Machine-learning estimates, not calculations

Calculations on hexagonal Pd2Si(10-10)/orthorhombic ZnGeN2(100) with ML-r²SCAN+rVV10 (remark: this method failed a lab check: work of separation) yield an ideal work of separation (W_sep) of 2.5 J/m^2. Calculations on cubic Nb3Au(100)/cubic Nb3Ge(110) with ML-r²SCAN+rVV10 yield an ideal work of separation (W_sep) of 4.7 J/m^2. Calculations on C2/c Ta6S(100) on Fm-3m Na2Te(110) with ML-r²SCAN+rVV10 (remark: this method failed a lab check: work of separation) yield an ideal work of separation (W_sep) of 1 J/m^2. Calculations on cubic ScAl3(110)/cubic Ag(111) with ML-r²SCAN+rVV10 yield an ideal work of separation (W_sep) of 2 J/m^2. With ML-r²SCAN+rVV10, we obtain for Pa-3 PdSb2(100) on P6/mmm LaZn5(0001) an ideal work of separation (W_sep) of 1.8 J/m^2. Calculations on P63/mmc Tm(10-11) on P63/mmc MnTe(0001) with ML-r²SCAN+rVV10 (remark: this method failed a lab check: work of separation) yield an ideal work of separation (W_sep) of 1.9 J/m^2. With ML-r²SCAN+rVV10, we obtain for cubic K2O(110)/tetragonal AlInP2(112) [zincblende (110)] an ideal work of separation (W_sep) of 1.3 J/m^2. Calculations on tetragonal NbPd3(101)/tetragonal CdSnAs2(110) with ML-r²SCAN+rVV10 (remark: this method failed a lab check: work of separation) yield an ideal work of separation (W_sep) of 2.6 J/m^2. Calculations on Fm-3m Th(110) on Pnnm Zr2Se(110) with ML-r²SCAN+rVV10 yield an ideal work of separation (W_sep) of 2.5 J/m^2. Calculations on P-3m1 Ag2F(01-11) on Fm-3m LuS(100) with ML-r²SCAN+rVV10 yield an ideal work of separation (W_sep) of 2.4 J/m^2. With ML-r²SCAN+rVV10, we obtain for Pd(001) on B-ended AlB2(0001) (aluminium diboride structure) (remark: this method has passed no lab check, and failed one on pairs that react) a separation work of 3.7 J/m^2. Calculations on cubic Co2FeAl(100)/rhombohedral Sr3V2O8(0001) with ML-r²SCAN+rVV10 (remark: this method failed a lab check: work of separation) yield an ideal work of separation (W_sep) of 0.9 J/m^2. With ML-r²SCAN+rVV10, we obtain for hexagonal SrAg5(10-10)/monoclinic Nb2Se(100) an ideal work of separation (W_sep) of 1.4 J/m^2. Calculations on tetragonal CoPt(100)/tetragonal Ca4Bi2O(001) with ML-r²SCAN+rVV10 (remark: this method failed a lab check: work of separation) yield an ideal work of separation (W_sep) of 1.9 J/m^2. Calculations on tetragonal Hf5Te4(110)/hexagonal Pd2Ge(11-21) with ML-r²SCAN+rVV10 yield an ideal work of separation (W_sep) of 1.8 J/m^2. Calculations on a film of Al(111) on tungsten carbide-type TaN(10−10) with ML-r²SCAN+rVV10 (remark: this method has passed no lab check, and failed one on pairs that react) yield a separation work of 1.8 J/m^2. Calculations on cubic Ir(111)/hexagonal Ta2GaC(0001) with ML-r²SCAN+rVV10 yield an ideal work of separation (W_sep) of 6.5 J/m^2. Calculations on a film of Re(0001) on MoB(110) with ML-r²SCAN+rVV10 (remark: this method has passed no lab check, and failed one on pairs that react) yield a separation work of 4.6 J/m^2. With ML-r²SCAN+rVV10, we obtain for cubic NdSb(100)/rhombohedral Ca2AsI(10-14) (remark: this method failed a lab check: work of separation) an ideal work of separation (W_sep) of 0.9 J/m^2. With ML-r²SCAN+rVV10, we obtain for cubic YIr2(110)/orthorhombic BaPd(010) an ideal work of separation (W_sep) of 2.3 J/m^2. With ML-r²SCAN+rVV10, we obtain for Pnma Pt2Ge3(001) on P63/mmc PtSn(10-10) an ideal work of separation (W_sep) of 1.9 J/m^2. Calculations on hexagonal Mo2GaC(0001)/cubic Ir(111) with ML-r²SCAN+rVV10 yield an ideal work of separation (W_sep) of 6 J/m^2. Calculations on a film of TiAl(101) on Li2O(110) with ML-r²SCAN+rVV10 (remark: this method failed a lab check: a work of adhesion's change between two substrates) yield a separation work of 1.4 J/m^2. With ML-r²SCAN+rVV10, we obtain for C2/c Y2SiO5(11-1) on P4/nmm LaCuOSe(101) an ideal work of separation (W_sep) of 1.3 J/m^2. Calculations on cubic LuS(100)/tetragonal CoGa3(001) with ML-r²SCAN+rVV10 yield an ideal work of separation (W_sep) of 1.9 J/m^2. With ML-r²SCAN+rVV10, we obtain for Pm-3m RbCaF3(100) on F-43m BP(100) an ideal work of separation (W_sep) of 1 J/m^2. With ML-r²SCAN+rVV10, we obtain for P63/mmc Hf2S(10-12) on P4/mmm TaRu(101) an ideal work of separation (W_sep) of 3.7 J/m^2. With ML-r²SCAN+rVV10, we obtain for cubic CuCl(111)A/hexagonal ZnS(0001)A [4H polytype] an ideal work of separation (W_sep) of 1.3 J/m^2. Calculations on orthorhombic VB(001)/trigonal Sc2C(10-10) with ML-r²SCAN+rVV10 yield an ideal work of separation (W_sep) of 3.2 J/m^2. With ML-r²SCAN+rVV10, we obtain for orthorhombic SrNbO3(101)/tetragonal TiAlN2(110) [rock salt (100)] an ideal work of separation (W_sep) of 3.5 J/m^2. With ML-r²SCAN+rVV10, we obtain for Pt(001) on Zr-ended Zr2SnC(0001) (211 MAX structure) (remark: this method has passed no lab check, and failed one on pairs that react) a separation work of 6.2 J/m^2. Calculations on orthorhombic CoB(210)/cubic LaSn3(110) with ML-r²SCAN+rVV10 yield an ideal work of separation (W_sep) of 2.3 J/m^2.